Machine-learning estimates, not calculations

We ran surrogate r2SCAN+rVV10 on P6/mmm BaAg5(0001) on Pm-3n V3Sb(111) and found that its work per unit area to separate the interface into two free surfaces is 2.27 J/m².

We ran surrogate r2SCAN+rVV10 on Ti5Si4(001)/Mn2Au(001) and found that its work per unit area to separate the interface into two free surfaces is 3.43 J/m².

We ran surrogate r2SCAN+rVV10 on TaAs(103)/SnO2(110) (remark: this method failed a lab check: work of separation) and found that its work per unit area to separate the interface into two free surfaces is 1.04 J/m².

When TaRu(110)/TaMoN(001) is calculated with surrogate r2SCAN+rVV10, the work per unit area to separate the interface into two free surfaces is 2.72 J/m².